Estimated by a model fitted to DFT

We ran ML-r2SCAN+rVV10 on a film of LuMg (111) (Pm-3m) on Ni3S2 (21-31) (R32) and found that its work of separation is 3.41 J/m².